Surrogate-model predictions

estimated r²SCAN+rVV10 gives Fm-3m PtIn2(110) on C2/m Sc2Si2O7(010) (remark: this method failed a lab check: work of separation) an ideal work of separation of 0.9 J/m².
estimated r²SCAN+rVV10 predicts that tetragonal tin(100) on tetragonal diplatinum silicide (100) has an ideal work of separation of 2 J/m².
estimated r²SCAN+rVV10 predicts that antimony(0001) bonded to osmium dioxide (110) (rutile type) (remark: this method has passed no lab check, and failed one on pairs that react) has an ideal work of separation of 1 J/m².
estimated r²SCAN+rVV10 predicts that rhombohedral PdCoO2(01-12) on orthorhombic palladium diselenide (001) (remark: this method failed a lab check: work of separation) has an ideal work of separation of 0.9 J/m².